a hexagonal LaPd4Cu(11-21) slab (space group P6/mmm) was studied in ML-r2SCAN, where its work function equals 4.1 eV.

Within ML-r2SCAN, an orthorhombic ScHgCd2(001) slab (space group Cmcm) is found to have a work function of 4.0 eV.

an orthorhombic Ta3PtH(010) slab (space group Cmcm) was studied in ML-r2SCAN, where its work function equals 4.5 eV.

Within ML-PBEsol, an orthorhombic VGa(100) slab (space group Pmma) is found to have a work function of 4.6 eV.